Surrogate-model predictions for known or invented materials

Ba13Ca2 in P-1 was studied in ML-r²SCAN, where its longitudinal acoustic velocity equals 2.23 km/s.

Within ML-r2SCAN+rVV10, Ba4LaSe5 in Im-3m is found to have a longitudinal acoustic velocity of 3.94 km/s.

AuScZn in P-62m was studied in ML-r²SCAN, where its longitudinal acoustic velocity equals 4.03 km/s.

FeCo5Ni9Pd15Au12 in P4/mmm was studied in ML-r²SCAN, where its longitudinal acoustic velocity equals 4.29 km/s.